Predictions of a model fitted to DFT (not simulated directly)

When Mg2Ge3O8 (001) in C2/m, monoclinic (from the bulk band edges) is calculated with ML-HSE06, the ionization potential is 8.33 eV. We ran ML-r2SCAN on the (001) surface of Bi4Ta2O11 in P-1 (from the bulk band edges) and found that its ionization potential is 6.36 eV. When CdZn2TeS2 (201) in Pa-3, cubic (from the bulk band edges) is calculated with ML-r2SCAN+rVV10, the ionization potential is 5.92 eV. We ran ML-HSE06 on Mo2ScRbO8 (10-12) in P-3m1, trigonal (from the bulk band edges) and found that its ionization potential is 8.86 eV. We ran ML-r2SCAN+U on CrGaFe2O6 (010) in Pna2_1, orthorhombic (from the bulk band edges) and found that its ionization potential is 6.62 eV. We ran ML-HSE06 on NiZn2SeO6 (22-43) in R3, rhombohedral (from the bulk band edges) and found that its ionization potential is 7.99 eV. When the (31-2) surface of Li2HfTe3 in C2/m (from the bulk band edges) is calculated with ML-HSE06, the ionization potential is 5.10 eV. When CsGeTaS5 (001) in P-1, triclinic (from the bulk band edges) is calculated with ML-r2SCAN+rVV10, the ionization potential is 5.05 eV. We ran ML-HSE06 on the (11-20) surface of ZnNH in P6/m (from the bulk band edges) and found that its ionization potential is 5.62 eV. When a (100)-oriented surface of barium manganite (BaMnO3) in P2_12_12_1, orthorhombic (from the bulk band edges) is calculated with ML-HSE06, the ionization potential is 5.80 eV. We ran ML-HSE06 on a (02-3)-oriented surface of silver tetrafluoroaurate (AgAuF4) in P-1, triclinic (from the bulk band edges) and found that its ionization potential is 8.34 eV. When NbAgO2F2 (100) in P2_1/c, monoclinic (from the bulk band edges) is calculated with ML-HSE06, the ionization potential is 7.59 eV. When a (001)-oriented surface of gadolinium cuprate (Gd2CuO4) in I4/mmm, tetragonal (from the bulk band edges) is calculated with ML-HSE06, the ionization potential is 7.19 eV. When ReTm6O12 (100) in C2, monoclinic (from the bulk band edges) is calculated with ML-r2SCAN (remark: 4f levels left out), the ionization potential is 3.07 eV. When NbIn3O7 (001) in Cmcm, orthorhombic (from the bulk band edges) is calculated with ML-HSE06, the ionization potential is 7.47 eV. When Si4MoWO12 (210) in Pm-3m, cubic (from the bulk band edges) is calculated with ML-HSE06, the ionization potential is 6.14 eV. We ran ML-HSE06 on YRbCs2H5F (100) in I4mm, tetragonal (from the bulk band edges) and found that its ionization potential is 4.37 eV. When SrBa3Br4Cl4 (0001) in P3c1, trigonal (from the bulk band edges) is calculated with ML-r2SCAN+rVV10, the ionization potential is 7.50 eV. We ran ML-HSE06 on a (230)-oriented surface of sodium yttrium orthosilicate (NaYSiO4) in Pbcm, orthorhombic (from the bulk band edges) and found that its ionization potential is 7.46 eV. We ran ML-r2SCAN+rVV10 on TaRbFr2Te4 (102) in I-42m, tetragonal (from the bulk band edges) and found that its ionization potential is 4.35 eV. We ran ML-HSE06 on a (102)-oriented surface of yttrium oxyorthogermanate (Y2GeO5) in P2_1/c, monoclinic (from the bulk band edges) and found that its ionization potential is 7.65 eV. When Pb2V3TaO14 (031) in I222, orthorhombic (from the bulk band edges) is calculated with ML-r2SCAN+U, the ionization potential is 8.45 eV. When Ba3Ge2S2 (011) in P2/c, monoclinic (from the bulk band edges) is calculated with ML-r2SCAN, the ionization potential is 2.76 eV. When SnBa3O5 (013) in Amm2, orthorhombic (from the bulk band edges) is calculated with ML-r2SCAN, the ionization potential is 3.70 eV.